Calculated results with some random noise added

When S_{i} diffusion in ordered ferroelectric Hf0.5Zr0.5O2 (2- charge state) is calculated with approximate r2SCAN (remark: In r2SCAN a form with the displaced host atom further from the guest, or the host further rearranged, lies up to 0.2 eV below the lowest compact form), the energy barrier for migration within the (0 1 0) plane is 1.23 eV.

We ran approximate HSE06 on Cl on C's site next to N on C's site in 4H-SiC (space group P63mc) and found that its (3+/2+) triple donor level below the conduction band is 1.71 eV.

We ran approximate HSE06 on the Ca-Si pair (Ca_{Ga}–Si_{Ga}) in wurtzite gallium nitride and found that its (+/0) donor level above the valence band is -0.14 eV.

When W_{i} diffusion in bixbyite yttrium oxide (2+ charge state, unpaired electrons: 2) is calculated with approximate HSE06, the E_m (3D) is 2.52 eV.

When the N-Ti pair (N_{S}–Ti_{Mo}) in 2H-molybdenum disulfide (space group P6_3/mmc) is calculated with approximate HSE06, the (−/2−) double acceptor level above the valence band is 1.1 eV.

We ran approximate HSE06 on an O substitutional (O_{C}) in carbon (C) (space group Fd-3m) and found that its (2+/+) double donor level above the valence band is -0.16 eV.

We ran approximate HSE06 on Al on Sn's site next to Nb on Sn's site in rutile SnO2 (space group P42/mnm) and found that its binding energy E_b for Al_{Sn}⁻ + Nb_{Sn}⁺ -> (Al_{Sn}–Nb_{Sn})⁰ (positive = bound) is 0.67 eV.

When the P-H pair (P_{Si}–H_{i}) in beta-silicon nitride is calculated with approximate HSE06 (remark: some electrons of P_Si–H_i(-4) may be the host's own; P_Si–H_i(-4) may not be converged), the (2−/4−) transition level above the valence band is 5.02 eV.

We ran approximate HSE06 on the Lu-vacancy pair (Lu_{Hf}–V_{O}) in baddeleyite-type hafnium oxide and found that its binding energy E_b for Lu_{Hf}⁻ + V_{O}²⁺ -> (Lu_{Hf}–V_{O})⁺ (positive = bound) is 0.27 eV.

We ran approximate HSE06 on the Ga-Sb pair (Ga_{Si}–Sb_{Si}) in c-silicon and found that its binding energy E_b for Fermi energy at the conduction band edge (positive = bound) is 0.63 eV.

When the N-Zn pair (N_{P}–Zn_{Ga}) in zinc-blende gallium phosphide (space group F-43m) is calculated with approximate HSE06, the binding energy E_b for neutral defects (positive = bound) is 0.54 eV.

When the As-S pair (As_{Si}–S_{O}) in quartz (silica) (space group P3_221) is calculated with approximate HSE06, the binding energy E_b for As_{Si}⁻ + S_{O}⁰ -> (As_{Si}–S_{O})⁻ (positive = bound) is 1.26 eV.

We ran approximate HSE06 on the Al-Si pair (Al_{Zr}–Si_{Zr}) in baddeleyite (zirconia) (remark: the host may rearrange around Al_Zr–Si_Zr(+2); the host may rearrange around Al_Zr(+1)) and found that its binding energy E_b for Fermi level at the host's own trapped hole's level (positive = bound) is 0.78 eV.

When Li_{i} diffusion in β-gallium oxide (1+ charge state) is calculated with approximate r2SCAN, the energy barrier for migration along [0 1 0] is 0.39 eV.

When the Sn-vacancy pair (Sn_{In}–V_{In}) in CuAu-I ordered In0.5Ga0.5As (space group P-4m2) (ordered alloy structure) is calculated with approximate HSE06 (remark: Sn_In–v_In can rearrange into a lower defect; v_In can rearrange into a lower defect), the binding energy E_b for Fermi energy at mid-gap (positive = bound) is 0.62 eV.

When interstitial vanadium diffusion in fluorite-type calcium fluoride (2+ charge state, unpaired electrons: 3) is calculated with approximate HSE06 (remark: r2SCAN's barrier changed by -0.35 eV from the smaller supercell to the larger, so it may not be converged in the cell's size), the E_m (3D) is 2.45 eV.

When S on N's site next to Ti on Al's site in wurtzite AlN (space group P63mc) is calculated with approximate HSE06, the binding energy E_b for S_{N}⁺ + Ti_{Al}⁺ -> (S_{N}–Ti_{Al})²⁺ (positive = bound) is -0.61 eV.

When migration of the Cd_{Be}–V_{Be} pair in wurtzite beryllium oxide (2- charge state) is calculated with approximate r2SCAN, the energy barrier for migration within the (0 0 1) plane is 2.41 eV.

When the Te-Te pair (Te_{Sb}–Te_{Sb}) in zinc-blende gallium antimonide (space group F-43m) is calculated with approximate HSE06, the binding energy E_b for neutral defects (positive = bound) is -0.15 eV.

When C_{i} diffusion in zinc-blende ZnSe (2+ charge state) is calculated with approximate r2SCAN, the E_m (3D) is 0.26 eV.

When migration of the Mg_{Ag}–V_{Ag} pair in fcc silver is calculated with approximate r2SCAN, the E_m (3D) is 0.52 eV.

When the Y-Zr pair (Y_{Al}–Zr_{Al}) in alpha-alumina is calculated with approximate HSE06 (remark: some electrons of Y_Al–Zr_Al(-2) may be the host's own; some electrons of Y_Al–Zr_Al(-3) may be the host's own), the (2−/3−) triple acceptor level above the valence band is 7.94 eV.

When Sr on La's site next to Y on La's site in hexagonal La2O3 (space group P-3m1) is calculated with approximate HSE06, the binding energy E_b for neutral defects (positive = bound) is 0.2 eV.

We ran approximate HSE06 on the Ga-Li pair (Ga_{Ge}–Li_{i}) in diamond-cubic germanium (space group Fd-3m) and found that its binding energy E_b for Fermi energy at the valence band edge (positive = bound) is 0.46 eV.